Values estimated by a neural network for known or invented materials (not calculations).

When the (11-2) surface plane of Ca6Ti4Si2O21 (No. 12) (from the bulk band edges) is calculated with ML-HSE, the E_vac − E_VBM is 6.94 eV. We ran ML-HSE on NpPO4 (P21/c) and found that its optical dielectric constant is 3.46. When FeCo2CuN (No. 123) is calculated with ML-r²SCAN, the electron-phonon resistivity at 300 K is 30.1 micro-ohm cm. When Ta18.7Ge7.2B5.3O68.9 glass is calculated with ML-r2SCAN+rVV10 (remark: a learned potential made the glass), the ρ is 5.99 g cm⁻³. We ran ML-r²SCAN on the V_Ca⁰ defect in BaCa(HPO4)2 (No. 4) (μ_Ca at the Ca-rich limit) and found that its defect formation energy is 11.40 eV. When monolayer MoSi2N4 supported on NiSi2(111) is calculated with ML-r2SCAN+rVV10, the unrelaxed W_sep is 0.31 J/m^2. When V2RhPt2 (No. 12) is calculated with ML-r²SCAN, the estimated bandgap is 0.00 eV. When I4_1/amd TiO2(112) with a Pm-3m ScAl3(111) overlayer is calculated with ML-r2SCAN+rVV10 with HSE06 band edges (remark: this method failed a lab check), the n-type Schottky barrier is 0.20 eV. We ran ML-r²SCAN on Hf6Fe3Ni3Ge4Sb4 (No. 2) and found that its effective mass of electrons is 1.64 m₀. When FrMgVF6 (No. 74) is calculated with ML-r2SCAN+U (remark: without LO-TO splitting), the highest phonon wavenumber at q = 0 (without LO–TO splitting) is 607 cm⁻¹. We ran ML-HSE on Ta14.1Si11.6Y5.6Ti3.9O44.7N20.1 glass (remark: a learned potential made the glass) and found that its estimated band gap Eg including band-tail states is 3.37 eV. When MnV2S4 (No. 12) (temp. 300 K) is calculated with ML-r²SCAN, the isotopically pure lattice thermal conductivity is 6.2 W/m-K. When a neutral Sr vacancy in Sr(BF4)(PF6) (P-62m) (Sr-rich) is calculated with ML-r²SCAN, the defect formation energy is 15.71 eV. We ran ML-HSE06 on a learned potential's paths on Ga migration by the vacancy mechanism in CaGaNbO5 (C2/c) (charge: 2, path: the easiest) and found that its activation barrier for hopping is 1.43 eV. When LaAu2Zn2Ag2 (No. 166) is calculated with ML-r²SCAN, the bare plasma frequency ωpl is 5.14 eV. We ran ML-r2SCANh on AgAu2Al3O6 (No. 51) and found that its static dielectric constant κ is 10.6. When AgTl3Pa2Te6 (No. 12) is calculated with ML-r2SCAN+rVV10, the formation energy from the elements is -0.67 eV per atom. When Hf3TiC4 (Pm-3m) is calculated with ML-r²SCAN, the formation energy from the elements is -1.00 eV per atom. We ran ML-r2SCAN+rVV10 with HSE06 band edges on Fd-3m C(110) with a Pm-3m YZn(111) overlayer (remark: this method failed a lab check) and found that its n-type Schottky barrier is 4.23 eV. When Y3AgSiS7 (Ama2) is calculated with ML-r²SCAN, the static dielectric constant κ is 15.3. When Pnma SrZnO2(100) with a P4_2/mnm Ti2N(110) overlayer is calculated with ML-r2SCAN+rVV10 with HSE06 band edges (remark: this method failed a lab check), the n-type Schottky barrier is 0.44 eV. When La0.5Bi0.5AlO3/Sr0.5Ca0.5SnO3 on a (001) SrTiO3 substrate is calculated with an ML model of a dielectric-dependent hybrid + SOC (remark: this method failed a lab check), the conduction band offset (Sr0.5Ca0.5SnO3 relative to La0.5Bi0.5AlO3) is -0.18 eV. We ran ML-r2SCAN+rVV10 with HSE06 band edges on P6_3/mmc Al5C3N(0001) with a P6/mmm TaB2(10-12) overlayer (remark: this method failed a lab check) and found that its n-type Schottky barrier is 0.51 eV. We ran ML-r2SCAN+rVV10 with HSE06 band edges on R-3m B6O(01-12) on P-3m1 CaMg2N2(0001) and found that its valence band offset (B6O relative to CaMg2N2) is 0.09 eV.